These calculated values have been blurred a little, so none is exact.

The approximate r2SCAN number for the migration barrier (in all three dimensions) of P_i diffusion in bixbyite In2O3 (q=+5) (remark: r2SCAN's barrier changed by -0.57 eV from the smaller supercell to the larger, so it may not be converged in the cell's size) is about 1.70 eV.
Approximate r2SCAN | Te replacing As at the interface between Al0.25Ga0.75As and the GaAs(001) substrate (areal density 0.78 × 10¹⁴ cm⁻²) | segregation energy (from the interior of GaAs) | about 0.05 eV
The migration barrier (in all three dimensions) that approximate HSE06 assigns to C_i diffusion in wurtzite AlN (q=-2) (remark: In r2SCAN a form with the displaced host atom further from the guest, or the host further rearranged, lies up to 0.1 eV below the lowest compact form) is about 2.03 eV.
At the approximate HSE06 level, the energy relative to the main interface site (in place of Si, in the first atomic layer of Si) for Sn substituting for Ge or Si at the Ge/Si(001) heterointerface (areal density 1.69 × 10¹⁴ cm⁻²) is about 0.00 eV.
What does approximate HSE06 give for the migration barrier (within the (0 0 1) plane) of the C–vacancy pair moving on the O sublattice in wurtzite BeO (q=-2) (remark: At the highest saddle the closed shell isn't the lowest electronic state)? 5.82 eV.
